{"formula": "trigonal Ru6SnCd6Cr2Ti3", "sg": "P3m1", "xc": "ML-r2SCAN", "E_f [eV/atom]": -0.16}
{"formula": "rhombohedral In4ZnSb4Se", "sg": "R3m", "case": "Zn–In antisite pair, charge: 0", "xc": "ML-r2SCAN+rVV10", "defect formation energy E_form of a closely spaced antisite pair [eV]": 0.07}
{"formula": "(123)-oriented orthorhombic AlIr2Zr2 surface", "sg": "Immm", "xc": "ML-r2SCAN", "surface energy per unit area [J/m²]": 1.87}
{"formula": "tetragonal AlInCaTe4", "sg": "P4/nbm", "xc": "ML-r2SCAN", "electronic contribution to the dielectric constant from r2SCAN": 7.87}